Neural-network predictions.

According to ML-DFT-r2SCAN, Ta4IrGaN2 (P-6m2) has a Debye temperature (Θ_D) of 394 K. According to ML-DFT-r2SCAN, PtAuYb (P63mc, no. 186) has a Debye temperature (Θ_D) of 180 K.